ML-r²SCAN gives NaLi<sub>3</sub>BaB<sub>6</sub>O<sub>12</sub> in R-3, rhombohedral (T/K = 300) an isotopically pure lattice thermal conductivity of 1.72 W/(m K).

ML-HSE predicts that Mg<sub>4</sub>TiGe<sub>3</sub>O<sub>12</sub> in R-3, rhombohedral has an estimated band gap of 5.12 eV.

ML-r2SCAN+rVV10 predicts that glassy In–Nb–Sn–O (17.7 at.% In, 9.7 at.% Nb, 7.3 at.% Sn and 65.3 at.% O) (remark: a learned potential made the glass) has a formation energy of -2.14 eV/atom.

ML-r²SCAN gives Mg<sub>12</sub>In<sub>5</sub>Fe<sub>5</sub>Sn<sub>2</sub> in Immm, orthorhombic an energy of formation of 0.03 eV per atom.

an ML model of a learned potential gives amorphous Y59Ga41 oxynitride with 33% N a density of 4.86 g/cm³.

an ML model of a learned potential predicts that glassy Si–Al–Mg–O (28.4 at.% Si, 4.5 at.% Al, 1.7 at.% Mg and 65.3 at.% O) has a density of 2.25 g/cm³.

ML-r2SCAN+rVV10 predicts that glassy Ga–Hf–O (26.4 at.% Ga, 11.3 at.% Hf and 62.3 at.% O) (remark: a learned potential made the glass) has a formation energy of -2.56 eV/atom.

ML-HSE06 + spin-orbit coupling predicts that the Al<sub>0.625</sub>Ga<sub>0.375</sub>As<sub>0.4375</sub>Sb<sub>0.5625</sub>/InP interface, strained to In<sub>0.375</sub>Al<sub>0.625</sub>As (001) (remark: this method failed a lab check) has a hole barrier from the first layer into the second of 0.69 eV.

ML-r²SCAN gives SiGe(110) with a C<sub>49</sub>-TiSi<sub>2</sub> overlayer an interface energy of 1.39 J/m².

ML-r²SCAN gives Li<sub>5</sub>In<sub>8</sub>Ni<sub>3</sub>IrRh<sub>3</sub> in Pm-3m, cubic a plasma frequency of 4.77 eV.

ML-r²SCAN predicts that KNa(OH)<sub>2</sub> in Pna2<sub>1</sub>, orthorhombic (remark: without LO-TO splitting) has a top optical phonon of 3606 cm⁻¹.

ML-r2SCAN+rVV10 with HSE06 band edges gives 1L PtS<sub>2</sub> contacted by Pd(110) (remark: this method failed a lab check) an electron barrier of 1.22 eV.